# Learned estimates of DFT results for materials that may not exist (not simulated directly)

Calculations on Ti₅Te₃ (P1, triclinic) with ML-r2SCAN+rVV10 yield an estimated electronic band gap of 0.00 eV.

With ML-r2SCAN, we obtain for the (110) surface of Na₂ScInS₄ (Imma, orthorhombic) an IP of 5.55 eV.

With ML-r2SCAN, we obtain for Sr3Au2Pt4 (C2/m) a shear modulus G of 29.9 GPa.

Calculations on the (111) surface of RuMgSi₂ (Fm3̄m, cubic) with ML-r2SCAN yield a H adsorption energy (r2SCAN) of -0.39 eV.

Calculations on Na₆Mn₂ON₂S (Pc, monoclinic) with ML-r2SCAN yield a shear modulus G of 22.8 GPa.

Calculations on Be₃Si₄SeS₁₀ (Pmn2₁, orthorhombic) (at 300 kelvin) with ML-r2SCAN yield a lattice thermal conductivity κl in the absence of isotopic disorder of 9.0 W m⁻¹ K⁻¹.

Calculations on a GaN channel with an amorphous Ga₀.₇Si₀.₃Te₁.₆₅ dielectric with ML-r2SCAN with hybrid band edges (remark: a learned potential made the glass; this method failed a lab check) yield a CBO (barrier for electrons) of 1.07 eV.

With ML-r2SCAN, we obtain for InGaTeO6 (P-31c) a compression modulus of 176 GPa.

With ML-r2SCAN+rVV10, we obtain for MgTeO₄ (I4̄, tetragonal) a compression modulus of 14.3 GPa.

Calculations on LaAg₄BiSb₂Se₈ (P3m1, trigonal) with ML-HSE06 yield an estimated electronic band gap of 0.78 eV.

Calculations on the (10-10) surface of ScRuGa (P-62m) with ML-r2SCAN yield an O adsorption energy (r2SCAN) of -2.24 eV.

With ML-RPBE, we obtain for the (110) surface of Zr₅S₄ (I4/m, tetragonal) a DFT-RPBE adsorption energy E_ads of O of -1.73 eV.

With ML-r2SCAN with HSE06's shift, we obtain for amorphous Al56Bi44 oxide (remark: a learned potential made the glass; this method failed a lab check) an estimated Tauc-plot optical bandgap of 3.70 eV.

Calculations on Ge3Mn2V4O14F2 (C2/m) with ML-r2SCAN+U (remark: without LO-TO splitting) yield a highest Γ-point phonon frequency of 837 1/cm.

With ML-r2SCAN, we obtain for a neutral O vacancy in Pa₂O₄Se (R3̄m, rhombohedral) (oxygen chemical potential at its upper limit) a ΔEf of 5.44 eV.

With ML-r2SCAN+rVV10, we obtain for orthorhombic K₃SbS₄ (at 300 kelvin) a lattice thermal conductivity κl in the absence of isotopic disorder of 0.44 W m⁻¹ K⁻¹.

Calculations on the In₀.₅Al₀.₃₁₂₅Ga₀.₁₈₇₅As/MgSe₁₋ₓTeₓ (x = 0.25) heterojunction (substrate: InP(001)) with ML-HSE06 + SOC (remark: this method failed a lab check) yield a conduction band offset Ec(MgSe₀.₇₅Te₀.₂₅) − Ec(In₀.₅Al₀.₃₁₂₅Ga₀.₁₈₇₅As) of 0.72 eV.

Calculations on Ca2CuHfSe5 (Cmc21) with ML-r2SCAN yield a Drude plasma frequency of 1.75 eV.

Calculations on Na₃PdF₇ (Cm, monoclinic) with ML-r2SCAN yield a total (electronic + ionic) dielectric constant of 5.16.

With ML-r2SCAN, we obtain for the (101) surface of LiTiIr6 (Pmmm) a WF of 4.48 eV.

With ML-r2SCAN, we obtain for a neutral Bi vacancy in PtBi₂ (Pa3̄, cubic) (bismuth chemical potential at its upper limit) a ΔEf of 2.07 eV.

Calculations on the (101) surface of LaMn₃AlN₄ (I4₁/a, tetragonal) (from the bulk band edges) with ML-r2SCAN yield an IP of 2.96 eV.

With ML-r2SCAN+rVV10, we obtain for Na₃U₂PaCuGe₂Se₁₀ (C2, monoclinic) a formation energy per atom of -1.13 eV atom⁻¹.

With ML-r2SCAN+rVV10, we obtain for Sb(0001) on LaAlO₃(101̄0) (rhombohedral perovskite type) (remark: this method failed a lab check) a work of separation of 0.34 J m⁻².